antimony(0001) coating on Sr-terminated strontium hafnate (010) (orthorhombic perovskite structure) | ML-r2SCAN+rVV10 (remark: this method failed a lab check) | work of interfacial separation per unit area 0.36 J/m²
gold(111) coating on tantalum pentoxide (111) (B-type pentoxide structure) | ML-r2SCAN+rVV10 (remark: this method failed a lab check) | work of interfacial separation per unit area 0.57 J/m²
lead(111) coating on cobalt disilicide (111) (fluorite structure) | ML-r2SCAN+rVV10 (remark: this method failed a lab check) | work of interfacial separation per unit area 1.52 J/m²
nickel(111) coating on dititanium nitride (110) (anti-rutile structure) | ML-r2SCAN+rVV10 (remark: this method failed a lab check) | work of interfacial separation per unit area 3.84 J/m²
cobalt aluminide (110) coating on zinc tungstate (010) (wolframite structure) | ML-r2SCAN+rVV10 (remark: this method failed a lab check) | work of interfacial separation per unit area 1.04 J/m²
palladium(111) coating on Si-terminated trimolybdenum silicide (110) (A15 structure) | ML-r2SCAN+rVV10 (remark: this method failed a lab check) | work of interfacial separation per unit area 4.12 J/m²
rhenium(0001) coating on Si-terminated lanthanum oxyorthosilicate (010) (X1 oxyorthosilicate structure) | ML-r2SCAN+rVV10 (remark: this method failed a lab check) | work of interfacial separation per unit area 1.15 J/m²
titanium nitride (001) coating on Al$_{2}$SiO$_{5}$(101) (andalusite structure) | ML-r2SCAN+rVV10 (remark: this method failed a lab check) | work of interfacial separation per unit area 0.90 J/m²
rhodium(001) coating on cadmium fluoride (110) (fluorite structure) | ML-r2SCAN+rVV10 (remark: this method failed a lab check) | work of interfacial separation per unit area 1.31 J/m²
molybdenum(110) coating on Ta-terminated tantalum nitride (0001) (ε-TaN structure) | ML-r2SCAN+rVV10 (remark: this method failed a lab check) | work of interfacial separation per unit area 6.11 J/m²
cobalt(0001) coating on magnesium fluoride (101) (rutile structure) | ML-r2SCAN+rVV10 (remark: this method failed a lab check) | work of interfacial separation per unit area 0.57 J/m²
AgMg(110) on Ta2O5(100) (B-type pentoxide structure) | ML-r2SCAN+rVV10 (remark: this method failed a lab check) | work of interfacial separation per unit area 1.03 J/m²
ruthenium(0001) coating on vanadium monoboride (101) (CrB structure) | ML-r2SCAN+rVV10 (remark: this method failed a lab check) | work of interfacial separation per unit area 5.04 J/m²
CuZn(110) coating on scandium phosphate (100) (zircon structure) | ML-r2SCAN+rVV10 (remark: this method failed a lab check) | work of interfacial separation per unit area 0.55 J/m²
osmium(0001) coating on potassium tantalate (110) (cubic perovskite structure) | ML-r2SCAN+rVV10 (remark: this method failed a lab check) | work of interfacial separation per unit area 1.17 J/m²
barium(110) coating on Co-terminated cobalt monosilicide (111) (FeSi structure) | ML-r2SCAN+rVV10 (remark: this method failed a lab check) | work of interfacial separation per unit area 2.26 J/m²
scandium trialuminide (111) coating on titanium dioxide (100) (rutile structure) | ML-r2SCAN+rVV10 (remark: this method failed a lab check) | work of interfacial separation per unit area 1.33 J/m²
Pd(111) on V2C(111) (ζ-Fe2N structure) | ML-r2SCAN+rVV10 (remark: this method failed a lab check) | work of interfacial separation per unit area 4.08 J/m²
antimony(0001) coating on titanium dioxide (101) (anatase structure) | ML-r2SCAN+rVV10 (remark: this method failed a lab check) | work of interfacial separation per unit area 0.30 J/m²
Ni(111) on SrF2(110) (fluorite structure) | ML-r2SCAN+rVV10 (remark: this method failed a lab check) | work of interfacial separation per unit area 0.54 J/m²
silver(111) coating on Zr-terminated zirconium tin carbide (0001) (211 MAX structure) | ML-r2SCAN+rVV10 (remark: this method failed a lab check) | work of interfacial separation per unit area 3.17 J/m²
iron(110) coating on Ti-terminated titanium diboride (0001) (aluminium diboride structure) | ML-r2SCAN+rVV10 (remark: this method failed a lab check) | work of interfacial separation per unit area 5.10 J/m²
CuZn(110) coating on Al-terminated titanium aluminum carbide 312 (0001) (312 MAX structure) | ML-r2SCAN+rVV10 (remark: this method failed a lab check) | work of interfacial separation per unit area 2.76 J/m²
ruthenium(0001) coating on TaN-terminated ditantalum nitride (10$\bar{1}$1) (ε-Fe2N structure) | ML-r2SCAN+rVV10 (remark: this method failed a lab check) | work of interfacial separation per unit area 3.71 J/m²